intermetallic ScCo₄Ag (F4̄3m), point defect V(Co)×, Co-rich by ML-r2SCAN → formation energy 1.2 eV
tetragonal Er₂Ge₂O₇ by ML-r2SCAN → hole mass 11 m_e